Values estimated by a neural network

[ML-r2SCAN+rVV10] Fm-3m LaSb(100) on Immm CsO(010) (remark: this method failed a lab check): interfacial work of separation = 0.63 J/m^2
[ML-DFT (r2SCAN)] lithium metaplumbate (Li2PbO3) (C2/c, no. 15): static dielectric constant = 30.9
[ML-DFT (r2SCAN)] NiTaTi4 (P-6m2, no. 187), (11-22) surface: surface formation energy = 2.16 J/m^2
[ML-DFT (r2SCAN)] NiZr4N5 (P42/mnm): predicted energy gap = 0.00 eV
[ML-DD-r2SCANH] ScHO (R-3m): predicted energy gap = 3.90 eV
[an ML model of a dielectric-dependent hybrid + SOC] LaxY1−xGaO3 (x = 0.5)/BaxCa1−xSnO3 (x = 0.5) interface, (001) orientation, at the in-plane lattice constant of SrTiO3 (remark: this method failed a lab check): Ec(Ba0.5Ca0.5SnO3) - Ec(La0.5Y0.5GaO3) = -2.14 eV
[ML-DFT (r2SCAN)] V3Re4Co (Im-3m, no. 229): modulus of rigidity (G) = 134 GPa
[ML-DFT (r2SCAN)] KMnS2 (I-4m2, no. 119): modulus of rigidity (G) = 17.1 GPa
[ML-hybrid DFT (HSE06)] SrZnCr2O8 (R-3): predicted energy gap = 3.95 eV
[an ML model of the study of adsorption in HSE06+D4 (starting from r2SCAN's structures)] InPtTe (P213, no. 198), (201) surface: H adsorption energy (HSE06+D4) = -0.37 eV
[ML-r2SCAN+rVV10 with HSE06 band edges] NaHoS2(10-14)/YScO3(110) (remark: 4f levels left out): Ev(NaHoS2) - Ev(YScO3) = 1.32 eV
[ML-r2SCAN+rVV10 with HSE06 band edges] TiAl(101) on top of Sn-terminated SrSnO3(010) (orthorhombic perovskite type): n-type Schottky barrier = 0.09 eV
[ML-hybrid DFT (HSE06)] Zn2SnO2S2 (C2/m, no. 12): ε∞ = 5.09
[ML-r2SCAN and r2SCAN+rVV10] YCuSnTe3 (P21/m, no. 11): static dielectric constant = 31.8
[ML-r2SCAN+rVV10] InBi(102) with a Si(100) overlayer (remark: this method failed a lab check): interfacial work of separation = 1.37 J/m^2
[ML-r2SCAN with HSE06 band edges] Si2(ThN2)N2 (P-6m2, no. 187), C_N center (remark: further charges may be stable): (1+/0) CTL above the VBM = 0.52 eV